Estimates, from a fitted model

- CaCuBi₄O₈: ML-estimated Debye temperature ~ 258 K